Approximate values: calculated results with some random noise added.

According to approximate DFT-r2SCAN, the upper bound to the energy barrier for migration in three dimensions for interstitial nickel (Ni$_{i}$) diffusion in monoclinic zirconia (2+ charge state) (remark: At the highest saddle the closed shell isn't the lowest electronic state; If the spin changes on the way, to 2 unpaired electrons, the barrier in r2SCAN could be as low as 3.06 eV; If the spin changes on the way, to 2 unpaired electrons, the barrier in HSE06 could be as low as 2.79 eV) equals about 4.05 eV.
Next is interstitial boron (B$_{i}$) diffusion in monoclinic hafnium oxide (3+ charge state), where approximate DFT-r2SCAN puts the upper limit of the migration energy within the (1 0 0) plane at about 1.0 eV.
The approximate DFT-r2SCAN value of the upper limit of the migration energy within the (0 0 1) plane for V$_{Ga}$-mediated Sn$_{Ga}$ diffusion in β-gallium oxide (2- charge state) (remark: r2SCAN's barrier changed by -0.33 eV from the smaller supercell to the larger, so it may not be converged in the cell's size) is 3.7 eV.
The upper limit of the migration energy within the (1 0 0) plane obtained with approximate DFT-r2SCAN for V$_{O}$-mediated N$_{O}$ diffusion in monoclinic zirconia (1- charge state) is about 2.7 eV.
Estimated upper bound to the energy barrier for migration in three dimensions for interstitial bromine (Br$_{i}$) diffusion in monoclinic hafnium oxide (1+ charge state) (approximate DFT-r2SCAN): about 2.0 eV.
The value we adopt for the approximate DFT-r2SCAN upper bound to the energy barrier for migration in three dimensions of interstitial zirconium (Zr$_{i}$) diffusion in rutile tin dioxide (4+ charge state) is 2.0 eV.
According to approximate DFT-r2SCAN, the upper bound to the energy barrier for migration in three dimensions for interstitial arsenic (As$_{i}$) diffusion in rutile titanium dioxide (5+ charge state) (remark: The test that the top is a first-order saddle didn't settle) equals 1.30 eV.
Using approximate DFT-r2SCAN, we find that the upper bound to the energy barrier for migration in three dimensions for V$_{Hf}$-mediated Ta$_{Hf}$ diffusion in polar orthorhombic hafnium oxide (3- charge state) is 4.0 eV.
For Ge migration by the interstitial mechanism in Ga2O3 (C2/m, β-phase, charge +2), we find the approximate DFT-r2SCAN upper limit of the migration energy within the (1 0 0) plane to be 1.68 eV.
For Zr migration by the interstitial mechanism in TiO2 (P42/mnm, rutile, charge +4) (remark: In r2SCAN a form with the displaced host atom further from the guest, or the host further rearranged, lies up to 0.5 eV below the lowest compact form), we find the approximate DFT-r2SCAN upper bound to the energy barrier for migration in three dimensions to be about 2.00 eV.
In this work, the upper bound to the energy barrier for migration in three dimensions for B migration by the interstitial mechanism in WS2 (P63/mmc, bulk 2H, charge -1) at the approximate DFT-r2SCAN level is 2.35 eV.
Within the approximate DFT-r2SCAN approximation, the upper bound to the energy barrier for migration in three dimensions for interstitial argon (Ar$_{i}$) diffusion in ordered ferroelectric HZO (neutral charge state) (remark: r2SCAN's barrier changed by -0.35 eV from the smaller supercell to the larger, so it may not be converged in the cell's size) takes the value about 3.1 eV.
For interstitial titanium (Ti$_{i}$) diffusion in monoclinic zirconia (2+ charge state) (remark: If the spin changes on the way, to 2 unpaired electrons, the barrier in HSE06 could be as low as 2.35 eV), the upper bound to the energy barrier for migration in three dimensions at the approximate DFT-r2SCAN level of theory is 3.01 eV.
Applied to interstitial platinum (Pt$_{i}$) diffusion in β-gallium oxide (neutral charge state), approximate DFT-r2SCAN gives the upper bound to the energy barrier for migration in three dimensions as about 3.02 eV.
Note that the approximate DFT-r2SCAN upper bound to the energy barrier for migration in three dimensions for V$_{Al}$-mediated B$_{Al}$ diffusion in aluminum nitride (AlN) (3- charge state) is 2.96 eV.
